Estimates, from a fitted model

# ML-estimated melting temperature T_m [kelvin]; ML-estimated volume per atom [Å³/atom]; ML-estimated thermal conductivity κ [W/(cm K)]; ML-estimated formation enthalpy [eV/atom]; ML-estimated elastic modulus E [GPa]
GaO$_{2}$Rb | 1700 16.41 0.0424 -2.14 90
Fe2V | 1700 11.98 0.157 -0.12 240
Tb3Sc2AlFe | 1200 24.1 0.0122 -0.24 80
AgS$_{2}$Sc | 1500 19.86 0.0137 -1.43 71
ZrSe2F16 | 260 15.09 0.0107 -2.21 16
Dy26Sn9Ru8 [P4/mbm] | 1500 25.1 0.0240 -0.65 90
Br$_{12}$Ge$_{5}$I$_{4}$ | 330 36.1 0.0076 -0.60 13
NBr3 [P212121] | 240 29.8 0.0124 0.18 12
Cl$_{4}$MoS | 420 26.3 0.0163 -0.82 16
rubidium hafnium chloride (Rb$_{2}$HfCl$_{6}$) | 1100 29.1 0.0088 -2.30 20
AlSi [P2$_{1}$3] | 940 17.81 0.174 -0.02 120
Mg$_{9}$Nd$_{26}$Ru$_{8}$ | 980 28.0 0.0084 -0.24 51
BiK$_{3}$LiNdS$_{5}$ | 1200 26.3 0.0066 -1.41 44
Eu$_{2}$Se$_{7}$SnZr$_{2}$ | 1500 26.3 0.0071 -1.60 65
Br6CuSn2 | 490 30.2 0.0056 -0.76 20
Co$_{57}$Ru$_{13}$ | 1600 11.64 0.500 0.03 250
RhBr3 | 730 25.5 0.0196 -0.59 35
B$_{2}$Ca$_{3}$Hg$_{6}$N$_{8}$ | 1100 15.83 0.0291 -0.26 72
Ru2CBr10 | 450 29.8 0.0099 -0.30 15
Ni$_{2}$Si$_{9}$ | 1100 15.06 0.299 -0.14 170
Ca$_{5}$Sn$_{3}$ | 1500 31.2 0.0163 -0.71 57
AsNa | 860 24.3 0.0138 -0.40 34
As9Ho26Ru8 | 1600 23.2 0.0129 -0.88 100
tantalum monosulfide (TaS) | 2200 15.57 0.252 -0.92 250
B$_{6}$CdEu$_{4}$GeO$_{16}$ | 1500 11.89 0.0286 -2.86 130
AuIn | 760 21.0 0.63 -0.25 62
KNOZr | 1800 14.89 0.0492 -2.16 180
Ca$_{2}$Fe$_{17}$ [P6$_{3}$/mmc] | 1500 13.63 0.163 0.01 160
AuGaI | 640 27.9 0.0343 -0.26 30
Ba$_{0.7}$Sr$_{0.3}$F$_{2}$ | 1600 18.62 0.0311 -4.19 70
Ge$_{6}$Ni$_{3}$Pd | 1000 14.99 0.298 -0.29 140
BiCuF$_{2}$Se$_{6}$ | 710 23.3 0.0066 -0.59 33